Compound & Theory & Remark & Result \\
\hline
In$_{0.625}$Ga$_{0.375}$As–InAs$_{0.625}$P$_{0.375}$ heterointerface on a (001) GaSb substrate & ML-HSE06 + spin-orbit coupling & this method failed a lab check & barrier height for electrons going from In$_{0.625}$Ga$_{0.375}$As to InAs$_{0.625}$P$_{0.375}$ 0.15 eV \\
Si$_{0.71875}$Ge$_{0.28125}$–Si$_{0.46875}$Ge$_{0.53125}$ heterointerface on a (110) Si$_{0.75}$Ge$_{0.25}$ substrate & ML-HSE06 + spin-orbit coupling & this method failed a lab check & barrier height for electrons going from Si$_{0.71875}$Ge$_{0.28125}$ to Si$_{0.46875}$Ge$_{0.53125}$ 0.09 eV \\
Si0.75Ge0.25/Al0.1875Ga0.8125As on InP(001) & ML-HSE06 + spin-orbit coupling & this method failed a lab check & barrier height for electrons going from Si$_{0.75}$Ge$_{0.25}$ to Al$_{0.1875}$Ga$_{0.8125}$As 0.44 eV \\
In$_{0.1875}$Al$_{0.1875}$Ga$_{0.625}$As$_{0.3125}$Sb$_{0.6875}$–GaSb heterointerface on a (001) In$_{0.375}$Al$_{0.625}$Sb substrate & ML-HSE06 + spin-orbit coupling & this method failed a lab check & barrier height for electrons going from In$_{0.1875}$Al$_{0.1875}$Ga$_{0.625}$As$_{0.3125}$Sb$_{0.6875}$ to GaSb 0.15 eV \\